compound  space group  system  method  remark  result
Sn(100) on WO3(−101) (monoclinic tungsten trioxide structure)  -  -  ML-r2SCAN+rVV10 with HSE06 band edges  -  electron barrier 0.00 eV
Ca₅HfGa₂Ir₃  No. 129  -  ML-r2SCAN  -  plasma frequency 2.43 eV
junction between CaSnO₃ and Sr₀.₅Ca₀.₅Sn₀.₂₅Ti₀.₇₅O₃, coherently strained to (001)-oriented SrHf₀.₅Ti₀.₅O₃  -  -  an ML model of a dielectric-dependent hybrid+SOC  this method failed a lab check  electron barrier from the first layer into the second -0.16 eV
NbPd₄Pt  No. 65  (010) facet  ML-r2SCAN  -  surface energy 1.58 J/m²
K₃Ir(CN)₆  No. 60  -  ML-r2SCAN  -  electron effective mass 3.9 electron masses
Y10Mg2Al8CuPd7  P4mm  -  ML-r2SCAN  -  predicted band gap 0.00 eV
AgRu₃  No. 194  -  ML-r2SCAN  -  bulk modulus 236 GPa
TcSr on top of amorphous HfO₂  -  -  ML-r2SCAN  a learned potential made the glass  unrelaxed work of separation 2.45 J/m²
Ho2Sn3Pt4  P-6  (12-30) surface  ML-r2SCAN  -  work function 4.13 eV
La₂MgO₄  No. 57  -  ML-r2SCAN  -  predicted band gap 3.52 eV
Cu₆CoSnS₈  No. 216  (331) facet  ML-RPBE  -  adsorption energy of H by RPBE -0.43 eV
AgAu₃₁S₁₆  No. 166  -  ML-r2SCAN  -  static dielectric constant 8.6